Surrogate-model predictions

α-Al2O3 (R-3c), Sn on Al's site next to interstitial vanadium (V, which isn't a vacancy); estimated HSE06; binding energy (positive if they attract) (Fermi level at the valence band's top) -1.26 eV